Machine-learning estimates, not calculations

Formula; Method; Remark; Work of separation [J/m2]
Ti6O(10-10) [P-31c]/cobalt monosilicide (100) [P2_13] junction; ML-r2SCAN+rVV10; -; 4.02
hafnium silicate (101)–titanium(0001) interface; ML-r2SCAN+rVV10; this method failed a lab check: a work of adhesion's change between two substrates; 2.4
zirconium tritelluride (001) [P2_1/m]/SrPd2(100) [Fd-3m] junction; ML-r2SCAN+rVV10; -; 1.52
diyttrium carbide (0001) [R-3m]/scandium monogermanide (010) [Cmcm] junction; ML-r2SCAN+rVV10; -; 1.64
gallium antimonide (100) [F-43m]/zinc indium telluride (001) [I-4] junction; ML-r2SCAN+rVV10; -; 0.83
ruthenium(10-10) [P6_3/mmc]/Ag2ZnSiS4(010) [Pc] junction; ML-r2SCAN+rVV10; this method failed a lab check: work of separation; 1.98
titanium carbide (100) [Fm-3m]/LaPt2(110) [Fd-3m] junction; ML-r2SCAN+rVV10; -; 2.69
iridium oxide (101) [P4_2/mnm]/YbIn(111) [Pm-3m] junction; ML-r2SCAN+rVV10; -; 3.36
Ti2InN(0001) [P6_3/mmc]/RbTbSe2(0001) [R-3m] junction; ML-r2SCAN+rVV10; this method failed a lab check: work of separation; 0.59
Im-3m Ta(110) on Fm-3m Ac(100); ML-r2SCAN+rVV10; -; 2.4
P63/mmc Pt2B(10-10) on Fm-3m Co(110); ML-r2SCAN+rVV10; -; 4.07
SrTl(111) [Pm-3m]/diyttrium carbide (0001) [R-3m] junction; ML-r2SCAN+rVV10; -; 1.72
zirconium diboride (0001) [P6/mmm]/copper germanium telluride (101) [Imm2] junction; ML-r2SCAN+rVV10; -; 2.86
Im-3m Ta(100) on Im-3m Na(100); ML-r2SCAN+rVV10; -; 1.06
copper vanadium selenide (110) [P-43m]/Bi2In4S9(001) [P2_1/m] junction; ML-r2SCAN+rVV10; -; 0.77
iridium(111) [Fm-3m]/copper monotelluride (001) [Pmmn] junction; ML-r2SCAN+rVV10; -; 1.55